Machine-learning estimates, not calculations

ferroelectric orthorhombic HfO2, Li substituting for Hf with a vacancy left by a missing Hf atom as its nearest neighbour by ML-HSE06 => binding energy of the pair in charge state -2 1.41 eV
wurtzite ZnO [P63mc], O atom at an interstitial site beside substitutional Ga on the O sublattice by estimated HSE06 => stabilization energy of the pair in Ga_O(+3) + O_i(+1) → Ga_O–O_i(+4) 0.92 eV
diamond-cubic Ge [Fd-3m], Ag_Ge substitutional defect paired with F at an interstitial site at nearest-neighbour distance by ML-estimated HSE06 => binding energy for E_F pinned at mid-gap 0.4 eV
zinc-blende AlAs, P on As's site next to Ti on Al's site by ML-estimated HSE06 => binding energy of the pair in charge state -1 0.25 eV
C [Fd-3m], Pt on C's site next to Si on C's site by ML-HSE06 => reaction energy gain for Pt_C(+2) + Si_C(0) → Pt_C–Si_C(+2) 0.16 eV
beta-Ga2O3 [C2/m], Si on the Ga sublattice and substitutional Fe on the Ga site on neighbouring sites by estimated HSE06 => binding energy (positive if they attract) (Fe_Ga(-1) + Si_Ga(+1) → Fe_Ga–Si_Ga(0)) 0.47 eV
wurtzite AlN [P63mc], first-neighbour pair formed by the V_N defect and one Ga atom in place of a host N atom by ML-predicted HSE06 => complex binding energy for total charge 0 1.7 eV
bulk 2H-MoS2, Mg_Mo-Cl_i complex by ML-estimated HSE06 => association energy for Mg_Mo(-2) + Cl_i(+1) → Mg_Mo–Cl_i(-1) 1.78 eV
HfZrO4 [Pc], C on Hf's site next to interstitial H, an ordered alloy by ML-HSE06 => neutral binding energy 2.36 eV
wurtzite GaN, extra, interstitial H atom paired with a Li interstitial by surrogate HSE06 => binding energy for H_i(-1) + Li_i(+1) → H_i–Li_i(0) 1.02 eV
zircon-type ZrSiO4, nearest-neighbour configuration of substitutional Hf on the Si site and Ge substituting for Zr by ML-HSE06 => charge-neutral pair binding energy 0.46 eV
α-quartz SiO2, F_O-S_O pair by ML-predicted HSE06 => binding energy (positive if they attract) (Fermi level at the valence band's top) -0.52 eV
4H-SiC [P63mc], complex of one Se atom in place of a host C atom and the Sb-on-C substitution at nearest-neighbour separation by ML-estimated HSE06 => association energy for Sb_C(+1) + Se_C(0) → Sb_C–Se_C(+1) -0.06 eV
CaF2 [Fm-3m], nearest-neighbour configuration of one Mn atom in an interstitial position and Si on the Ca sublattice by ML-HSE06 => association energy for Si_Ca(+2) + Mn_i(+2) → Si_Ca–Mn_i(+4) -0.39 eV
bulk hexagonal BN, B on the N site paired with La substituting for B by surrogate HSE06 => binding energy with pair and constituents neutral 1.84 eV
bixbyite Y2O3, Zn substituting for Y beside substitutional Hf on the Y sublattice by ML-HSE06 => reaction energy gain for Hf_Y(+1) + Zn_Y(-1) → Hf_Y–Zn_Y(0) 0.5 eV
SiGe, ordered as zinc blende (the real alloy is random), Y on Ge's site next to interstitial Ni by surrogate HSE06 => binding energy (positive if they attract) (Fermi level at mid-gap) 0.34 eV
monoclinic ZrO2, Si substituting for O adjacent to one Al atom in place of a host Zr atom by estimated HSE06 => fixed-charge binding energy for Al_Zr(-1) + Si_O(0) → Al_Zr–Si_O(-1) 1.35 eV
bixbyite In2O3, molybdenum atom occupying an indium site paired with silicon replacing an indium atom by ML-HSE06 => binding energy (positive if they attract) (Mo_In(+3) + Si_In(+1) → Mo_In–Si_In(+4)) -0.2 eV
zinc-blende GaAs [F-43m], nearest-neighbour pair of a single Al atom replacing Ga and the Se-on-As substitution by ML-estimated HSE06 => Fermi-level-dependent binding energy at mid-gap 0.03 eV
β-Si3N4, Sn replacing a Si atom next to Ti in place of one Si atom by surrogate HSE06 => defect-pair binding energy for Sn_Si(0) + Ti_Si(-1) → Sn_Si–Ti_Si(-1) 0.01 eV
α-Al2O3, As_O-Hf_Al complex by ML-HSE06 => neutral-state association energy 4.2 eV
InGaZnO4 [P2/m], extra O atom between lattice sites adjacent to the S_O substitutional defect, an ordered alloy by ML-HSE06 => binding energy (positive if they attract) (S_O(+4) + O_i(0) → S_O–O_i(+4)) 1.51 eV
zinc-blende ZnS [F-43m], 1NN complex of a vacancy left by a missing Zn atom with the Fe interstitial by ML-HSE06 => binding energy (positive if they attract) (v_Zn(-2) + Fe_i(+1) → v_Zn–Fe_i(-1)) 1.75 eV
hafnon, HfSiO4, P_Si-Ta_Hf complex by estimated HSE06 => binding energy (attraction positive) for P_Si(+1) + Ta_Hf(-1) → P_Si–Ta_Hf(0) 0.79 eV
zinc-blende CdTe, complex of As substituting for Te and F on the Te site by surrogate HSE06 => pair binding energy at total charge 0 0.45 eV
anatase TiO2, Y_Ti-Zr_Ti pair by ML-HSE06 => complex binding energy for total charge 0 -0.06 eV
cubic Sc2O3 [Ia-3], complex of a K atom occupying a Sc site and Mg in place of one Sc atom by ML-HSE06 => binding energy (positive if they attract) (K_Sc(+1) + Mg_Sc(0) → K_Sc–Mg_Sc(+1)) 1.13 eV
rhombohedral perovskite LaAlO3, interstitial K immediately neighbouring the C_i defect by ML-HSE06 => association energy for C_i(-2) + K_i(+1) → C_i–K_i(-1) 0.81 eV
silicon, Te on Si's site next to interstitial K by surrogate HSE06 => binding energy evaluated at the valence band's top -0.7 eV
CuAu-I ordered InGaAs2 [P-4m2], nearest-neighbor pair of Mg at an In site and C replacing an In atom, an ordered alloy by ML-HSE06 => neutral complex dissociation energy 1.01 eV
zinc-blende InP [F-43m], Re at a site normally held by In adjacent to the P monovacancy by ML-estimated HSE06 => pair binding energy (Re_In(+1) + v_P(+1) → Re_In–v_P(+2)) 0.21 eV